Predictions of a model fitted to DFT for known or invented materials.

Q: What does ML-r2SCAN+rVV10 give for Mg3Bi2 (P-3m1)?
A: The shear modulus is 17.3 GPa.

Task: estimate the ML-r2SCAN+D3 result for non-crystalline Te0.7Ge0.26Si0.04 (remark: a learned potential made the glass).
Answer: energy of formation 0.06 eV atom⁻¹

Task: estimate the ML-r2SCAN+rVV10 with HSE06 band edges result for monolayer MoSi2N4 on TaC(100) (remark: this method failed a lab check).
Answer: n-type barrier height 0.01 eV

Q: What does ML-HSE06 + spin-orbit coupling give for the junction between In0.375Ga0.625As0.6875Sb0.3125 and Hg0.4375Zn0.25Cd0.125Mg0.1875Se on InP(001) (remark: this method failed a lab check)?
A: The conduction band offset (Hg0.4375Zn0.25Cd0.125Mg0.1875Se relative to In0.375Ga0.625As0.6875Sb0.3125) is -0.33 eV.

Task: estimate the ML-HSE result for YLaAuTe2Se (No. 63).
Answer: high-frequency dielectric constant ε∞ 10.0

Q: What does ML-r2SCAN+U give for spinel Li2NiMn3O8?
A: The shear modulus is 76 GPa.

Task: estimate the ML-r2SCAN+rVV10 result for a K(110) coating on LiTaO3(10−10) (lithium niobate structure) (remark: this method failed a lab check).
Answer: ideal work of separation 0.63 J m⁻²

Q: What does ML-r2SCAN+rVV10 give for I4/mmm Ca4P2O(001) on F-43m ScPtSb(110) (remark: this method failed a lab check)?
A: The ideal work of separation is 1.13 J m⁻².

Q: What does ML-r²SCAN give for YZr2Bi (No. 63)?
A: The predicted energy band gap is 0.00 eV.

Task: estimate the ML-r2SCAN with HSE06 band edges result for Sn substituting for In in potassium tetrafluoroindate (KInF4) (No. 62) (remark: further charges may be stable).
Answer: donor level (+/0) above Ev 5.32 eV

Q: What does ML-GGA-PBEsol give for the (30-34) surface of Zr5Si3C (P63/mcm)?
A: The vacuum work function is 3.72 eV.

Q: What does ML-r2SCAN with HSE06 band edges give for Li on Zn's site in Li2ZnGeO4 (I-42m) (remark: further charges may be stable)?
A: The acceptor level (0/-) above Ev is 1.48 eV.

Task: estimate the ML-r2SCAN+rVV10 result for Na2MgTe2 (No. 36).
Answer: mh 1.17 m₀

Task: estimate the ML-r2SCAN+rVV10 result for a ZrRu(110)/SrMg2N2(0001) stack (remark: this method failed a lab check).
Answer: ideal work of separation 1.71 J m⁻²

Task: estimate the ML-r²SCAN result for Ti2Pd on AlP(001).
Answer: interfacial energy γ 0.29 J m⁻²

Q: What does ML-r²SCAN give for Gd2Al (Pnma)?
A: The bulk modulus B0 is 51.9 GPa.

Task: estimate the ML-r2SCAN+rVV10 result for C9H3N3 (No. 4).
Answer: me* 3.4 m₀

Task: estimate the ML-r²SCAN result for the InAlAs2(110)/TaNi2 interface.
Answer: interfacial energy γ 1.02 J m⁻²

Q: What does ML-DD-RSH-CAM give for Ta substituting for Mg in Sr2MgSnO5 (No. 36) (remark: further charges may be stable)?
A: The donor level (+/0) above Ev is 5.52 eV.

Q: What does ML-r²SCAN give for NbO(AsO4) (No. 9)?
A: The mh is 4.0 m₀.

Q: What does ML-r2SCAN+rVV10 with HSE06 band edges give for a LiH(100)/Cu3NbSe4(110) heterostructure, lattice match 2?
A: The valence band offset (LiH relative to Cu3NbSe4) is -0.47 eV.

Task: estimate the ML-r2SCAN+rVV10 result for K9Lu3Tl3SbBr24 (No. 156).
Answer: predicted energy band gap 2.93 eV

Task: estimate the ML-r2SCAN with HSE06 band edges result for Na substituting for Cd in Cd4BeS5 (No. 82) (at the defect's most favorable μ limit) (remark: further charges may be stable).
Answer: defect formation enthalpy with the Fermi energy at midgap 0.48 eV

Q: What does ML-r2SCAN+rVV10 give for the Ni(100)/1L WSSe (S side down) contact?
A: The Wad (unrelaxed) is 1.52 J m⁻².